Rough figures, taken from calculations and perturbed at random.

We consider the Y-Sn pair (Y_Hf–Sn_Hf) in baddeleyite-type hafnium oxide, for which the approximate PBE0 (-/3-) defect level above the top of the valence band is 4.77 eV.
Question: For a tungsten divacancy (V_W–V_W) in 2H-tungsten diselenide (P63/mmc, #194) (remark: the host may rearrange around v_W–v_W(-1)), what is the (0/-) defect level above the top of the valence band in approximate r2SCAN meta-GGA? Answer: 0.19 eV.
We consider the vacancy-P pair (V_Si–P_Si) in β-silicon nitride (remark: P_Si–v_Si(-5) may not be converged; P_Si–v_Si can rearrange into a lower defect), for which the approximate PBE0 (3-/5-) defect level above the top of the valence band is about 6.00 eV.
Q: What is the approximate HSE06 hybrid DFT (3+/+) defect level above the top of the valence band for the vacancy-F pair (V_O–F_O) in tetragonal tin monoxide? A: 0.20 eV.
Checked the approximate PBE0 (+/-) defect level above the top of the valence band for N on O's site next to Si on Hf's site in HfO2 (Pca21) and got 3.16 eV.
With approximate r2SCAN meta-GGA, the (0/-) defect level above the top of the valence band for the Sn-Be pair (Sn_C–Be_C) in diamond (carbon) is 4.6 eV.
This section concerns the H-vacancy pair (H_i–V_Ga) in wurtzite gallium nitride, whose (+/0) defect level above the top of the valence band in approximate HSE06 hybrid DFT is about 0.3 eV.
If approximate HSE06 hybrid DFT is used for the N-F pair (N_O–F_O) in zincite (zinc oxide) (remark: F_O–N_O(+5) has rearranged away from the named sites; F_O–N_O(+5) may not be converged), the resulting (5+/+) defect level above the top of the valence band is about -0.25 eV.
The short answer is that the approximate r2SCAN meta-GGA (4+/3+) defect level above the top of the valence band for the N-F pair (N_O–F_O) in alpha-alumina (R-3c, #167) (remark: F_O–N_O(+4) may not be converged; the host may rearrange around F_O–N_O(+4)) is about -0.2 eV.
Question: For Hf on Y's site in cubic Y2O3 (Ia-3), what is the (+/0) defect level above the top of the valence band in approximate PBE0? Answer: 5.96 eV.
The (2-/4-) defect level above the top of the valence band that approximate PBE0 assigns to C on O's site next to Sr on Zr's site in monoclinic ZrO2 (P21/c) is about 4.11 eV.
The approximate PBE0 prediction for the (0/-) defect level above the top of the valence band of the Hf-Hf pair (Hf_Y–Hf_Y) in cubic yttrium oxide (Ia-3, #206) is about 5.4 eV.
Based on approximate r2SCAN meta-GGA, the (+/0) defect level above the top of the valence band for the S-N pair (S_C–N_C) in 4H-silicon carbide (P63mc, #186) is estimated at about 2.47 eV.
Note that the approximate PBE0 (0/-) defect level above the top of the valence band for the Sn-Sn pair (Sn_Si–Sn_Si) in quartz (silica) (P3221, #154) is 5.89 eV.
Result for a vacancy of Ca next to interstitial H in CaF2 (Fm-3m), approximate r2SCAN meta-GGA level, (0/-) defect level above the top of the valence band: 0.4 eV.
Approximate HSE06 hybrid DFT puts the (+/0) defect level above the top of the valence band for the O-As pair (O_i–As_Si) in α-quartz silica (P3221, #154) at about 2.7 eV.
